# Properties predicted by machine learning

Task: estimate the ML-HSE06 result for the HgTc18MgRb12S41 (-1 1 1) surface (P1) (from the bulk band edges).
Answer: valence band maximum below the vacuum level 4.69 eV

Task: estimate the ML-r2SCAN with HSE06's shift result for a-(Bi2O3)0.361(ZrO2)0.558(TiO2)0.082 (remark: a learned potential made the glass; this method failed a lab check).
Answer: predicted Tauc optical gap 3.53 eV

Q: What does ML-r2SCAN give for Nd2CrVO6 (P2/c)?
A: The incompressibility is 190 GPa.

Q: What does ML-r2SCAN give for the PtMg7Ba24O32 (1 0 0) surface (C2/m)?
A: The surface energy σ is 0.53 J/m2.